Learned estimates of DFT results for real and hypothetical materials (not first-principles results)

## Sc<sub>6</sub>CuO<sub>12</sub>(010) surface [Cc], from the bulk band edges
ML-HSE06 results
ionization energy: 6.71 eV

## ScV<sub>3</sub>O<sub>9</sub>(11-1) surface [Cc], from the bulk band edges
ML-r²SCAN+U results
ionization energy: 9.21 eV

## Rb<sub>2</sub>As<sub>3</sub>(111) surface [Fmmm], from the bulk band edges
ML-HSE06 results
ionization energy: 2.90 eV

## Y<sub>2</sub>Mn<sub>2</sub>Te<sub>5</sub>(0001) surface [R-3m], from the bulk band edges
ML-HSE06 results
ionization energy: 5.87 eV

## CaTe<sub>2</sub>(100) surface [Pna2<sub>1</sub>], from the bulk band edges
ML-HSE06 results
ionization energy: 5.07 eV

## MgZrN<sub>2</sub>(01-12) surface [R-3m], from the bulk band edges
ML-HSE06 results
ionization energy: 4.92 eV

## La<sub>2</sub>ZnS<sub>4</sub>(100) surface [Pnma], from the bulk band edges
ML-r²SCAN results
ionization energy: 6.39 eV

## SnTeO<sub>4</sub>(010) surface [P-1], from the bulk band edges
ML-HSE06 results
ionization energy: 6.92 eV

## SrY2CuO5 [Pnma], (101) surface, from the bulk band edges
ML-HSE06 results
ionization energy: 5.59 eV

## Ti<sub>3</sub>Pt<sub>4</sub>Bi<sub>4</sub>(103) surface [I-42m], from the bulk band edges
ML-r²SCAN results
ionization energy: 4.35 eV

## Na<sub>2</sub>ZnS<sub>2</sub>(010) surface [Ibam], from the bulk band edges
ML-r²SCAN results
ionization energy: 4.92 eV

## Na<sub>2</sub>Cu<sub>2</sub>TiS<sub>4</sub>(100) surface [P4<sub>2</sub>/mcm], from the bulk band edges
ML-HSE06 results
ionization energy: 4.88 eV

## Cs<sub>6</sub>H<sub>5</sub>Pb<sub>9</sub>Au(001) surface [P-4m2], from the bulk band edges
ML-r²SCAN results
ionization energy: 2.26 eV

## KTl<sub>2</sub>Zn<sub>2</sub>F<sub>7</sub>(103) surface [I4/mmm], from the bulk band edges
ML-r²SCAN results
ionization energy: 6.55 eV

## RbInSb<sub>3</sub>H<sub>3</sub>Se<sub>8</sub>(10-1) surface [P-1], from the bulk band edges
ML-HSE06 results
ionization energy: 5.51 eV

## gallium phosphide (GaP) [P6<sub>3</sub>mc], (11-20) surface plane, from the bulk band edges
ML-r²SCAN results
ionization energy: 5.36 eV